Properties predicted by machine learning for real and hypothetical materials

[ML-r2SCAN+rVV10 with HSE06 band edges] monolayer Sb2Te3 on Zn(0001) (remark: this method failed a lab check): n-type Schottky barrier height = -0.18 eV
[ML-r2SCAN+rVV10] Ag5Se3 (P63/mcm), Se and Ag on each other's sites, charge: 0: swap energy ΔE_swap for two nearby atoms = 1.66 eV
[ML-HSE06] orthorhombic FO₃Zn₂ (Cmcm, no. 63): predicted energy band gap = 2.05 eV
[ML-r2SCAN] orthorhombic lithium zinc orthogermanate (Pmn2₁, no. 31) (remark: without LO-TO splitting): maximum zone-center phonon frequency (no LO-TO splitting) = 751 1/cm
[ML-r2SCAN] 6H-SiC(0001) with a RhSn₂ overlayer: interface energy per unit area = 1.47 J/m^2
[ML-r2SCAN+rVV10] orthorhombic LiC(011) with a tetragonal BAsO₄(100) overlayer (remark: this method failed a lab check): work per unit area to separate the interface into two free surfaces = 0.35 J/m^2
[ML-r2SCAN+U] tetragonal AmCeO₈V₂ (I4̄m2, no. 119) (remark: without LO-TO splitting): maximum zone-center phonon frequency (no LO-TO splitting) = 873 1/cm
[ML-r2SCAN] orthorhombic HfMnRh₂ (Pmmm, no. 47), (150)-oriented surface: H₂O adsorption energy (r2SCAN) = -0.86 eV
[ML-r2SCAN] triclinic H₉LiRaTl₂ (P1̄, no. 2), (010)-oriented surface: E_surf = 0.16 J/m^2
[ML-r2SCAN] Sr2La2NaZnTl2 (P-3m1): shear modulus of elasticity = 17.7 GPa
[ML-r2SCAN] Ge2Nb2Ta3 (C2/m): B0 = 193 GPa
[ML-r2SCAN] trigonal CF₆In₂ (P3̄m1, no. 164): predicted energy band gap = 3.26 eV